Surrogate-model predictions

ScPd₃(111) (Pm-3m) covered by NdB₆(111) (Pm-3m)
functional: estimated r²SCAN+rVV10
work of separation: 3.33 J/m²

Pt(111)/FeB-structured TiSi(110) stack
functional: estimated r²SCAN+rVV10
remark: this method has passed no lab check, and failed one on pairs that react
work of separation: 4.27 J/m²